Surrogate-model predictions

Fm-3m CoSi2(110) on Fdd2 Sr3P4(100) was studied in surrogate r2SCAN+rVV10 (remark: this method failed a lab check: work of separation), where its work of separation equals 1.61 J/m².